crystal, symmetry, system, theory, remark, result
CsThBi2Pd4Rh(0001) slab, P-6m2, -, ML-r²SCAN, -, E_vac − E_F 1.4 eV
NaInSn2, P212121, -, ML-r²SCAN, -, r2SCAN high-frequency relative permittivity 22
SrLa7Ti60Ge8(0001) slab, P-3m1, -, ML-RPBE, -, S adsorption energy (RPBE) -2.9 eV
wolfram, -, Sr as a dilute alloying solute, ML-r²SCAN, -, heat of solution ΔH_sol from the pure element 6.3 eV
LaOCl(001) (matlockite type)/TiN(001) interface, -, -, ML-r²SCAN+rVV10, this method failed a lab check, interfacial work of separation 0.3 J/m^2
"crystalline Mo3Ta/ZrO2 interface, with 2 interfacial O atoms per nm²", -, -, ML-r²SCAN, a learned potential made the glass; this method failed a lab check, WF_eff 4.0 eV
"crystalline Lu/Al2O3 interface, with 2 interfacial O atoms per nm²", -, -, ML-r²SCAN, a learned potential made the glass; this method failed a lab check, WF_eff 3.3 eV
tetragonal ZnGeP2(110)/rhombohedral Al2O3(0001) stack, -, -, ML-r²SCAN+rVV10 with HSE06 band edges, -, valence-band offset (ZnGeP2 minus Al2O3) 2.7 eV
bromine(V) fluoride(121) slab, I4/m, -, ML-r²SCAN+rVV10, -, ionization potential 9.5 eV
amorphous Si0.69O0.31 (ρ = 1.964 g/cm³), -, -, ML-r²SCAN+rVV10, a learned potential made the glass, formation energy per atom -0.9 eV per atom
Au(111) on GeO2(0001) (quartz structure), -, -, ML-r²SCAN+rVV10 with HSE06 band edges, -, Schottky barrier to the conduction band 0.8 eV
Na2YNpTe4, P2/m, -, ML-r²SCAN+rVV10, -, valence-band hole effective mass 0.8 m0